Machine-learning estimates, not calculations

crystal, method, remark, W_sep [J/m^2]
film of Pm-3m ThRh3(111) on Pmmn Cu3Al(100), estimated r²SCAN+rVV10, -, 3.56
film of Fm-3m Ag(111) on Pnna BiNbO4(010), estimated r²SCAN+rVV10, this method failed a lab check: work of separation, 0.5
film of Cmc21 Cs2S3(010) on R-3m TlBiS2(01-12), estimated r²SCAN+rVV10, -, 0.28
MoSi2(001) (molybdenum disilicide type)/Ru(0001) interface, estimated r²SCAN+rVV10, "this method has passed no lab check, and failed one on pairs that react", 4.68
Pm-3m ScRh3(111) on Fm-3m DyH2(111), estimated r²SCAN+rVV10, -, 2.64
film of Pbam Y4C5(010) on C2/m Nb2Se(001), estimated r²SCAN+rVV10, -, 2.08
film of P6/mmm NdGa2(10-12) on I-42d CdSnP2(110), estimated r²SCAN+rVV10, this method failed a lab check: work of separation, 1.88
film of Fm-3m CoSi2(111) on P-3m1 BaMg2Sb2(0001), estimated r²SCAN+rVV10, this method failed a lab check: work of separation, 1.17
TiC(110) (rock salt type)/Sb(0001) interface, estimated r²SCAN+rVV10, "this method has passed no lab check, and failed one on pairs that react", 1.64
film of 4H SiC(0001)A on Pnnm RuAs2(010), estimated r²SCAN+rVV10, -, 3.05
film of Pm-3m CoGa(110) on Fm-3m RbBr(100), estimated r²SCAN+rVV10, this method failed a lab check: work of separation, 0.31
film of Fm-3m Pt(111) on I4/mmm Li2CN2(101), estimated r²SCAN+rVV10, this method failed a lab check: work of separation, 0.98
P63/mmc Nb2GaC(0001) on Fdd2 Y3Ge5(011), estimated r²SCAN+rVV10, -, 3.49
film of P63/mmc Ti3AlC2(0001) on R-3c Al2O3(11-23), estimated r²SCAN+rVV10, this method failed a lab check: work of separation, 2.61
film of Fd-3m ScNi2(100) on Pnma NiGe(001), estimated r²SCAN+rVV10, -, 3.38
Fm-3m NbN(100) on Pnma Sr2Sn(001), estimated r²SCAN+rVV10, this method failed a lab check: work of separation, 1.01